Machine-learning estimates, not calculations

wurtzite GaN (space group P63mc), gallium at a nitrogen site paired with an extra, interstitial fluorine atom
functional: estimated HSE06
remark: shallow levels aren't counted
+1/0 ionization level above the VBM: 1.82 eV

monoclinic ZrO2, complex of Al substituting for Zr and C substituting for Zr
functional: surrogate HSE06
remark: shallow levels aren't counted
thermodynamic +3/+2 level above the valence band: 0.47 eV

MgO (space group Fm-3m), C on O's site next to a vacancy of O
functional: ML-estimated HSE06
remark: shallow levels aren't counted
ε(-1/-2) above the valence band maximum: 4.79 eV

polar orthorhombic HfO2, 1NN complex of Co at an interstitial site with the P-on-O substitution
functional: ML-HSE06
remark: shallow levels aren't counted
transition level above valence band (+7/+5): 1.59 eV